Calculated results with some random noise added

## rhombohedral LaAlO₃ (lanthanum aluminate) in R3̄c, No. 167, interstitial Co diffusion, rhombohedral, 1+ charge state
approximate HSE06 results
remark: At the highest saddle the closed shell isn't the lowest electronic state; If the spin changes on the way, to 2 unpaired electrons, the barrier in r2SCAN could be as low as 1.99 eV; If the spin changes on the way, to 2 unpaired electrons, the barrier in HSE06 could be as low as 1.74 eV
migration barrier (along [1 2 -1]): 2.73 eV

## LiTaO3 in R3c, C migration by the interstitial mechanism, rhombohedral, charge +4
approximate HSE06 results
remark: In r2SCAN a form with the displaced host atom further from the guest, or the host further rearranged, lies up to 0.2 eV below the lowest compact form
migration barrier (in all three dimensions): 1.98 eV

## hexagonal Si₃N₄ (silicon nitride) in P6₃/m, No. 176, diffusion of the C_N-V_N complex, β-phase, neutral charge state
approximate r²SCAN results
remark: In r2SCAN a form with the empty site further from the guest, or the host further rearranged, lies up to 0.4 eV below the lowest compact form; The program warned of excitonic_instability at the lowest form or on the highest hop, so an electronic state may not be the lowest; At the highest saddle the closed shell isn't the lowest electronic state
migration barrier (at least along [0 0 1]): 4.83 eV

## monoclinic Ga₂O₃ (gallium oxide) in C2/m, No. 12, interstitial Pd diffusion, β-phase, neutral charge state
approximate r²SCAN results
migration barrier (along [0 1 0]): 0.23 eV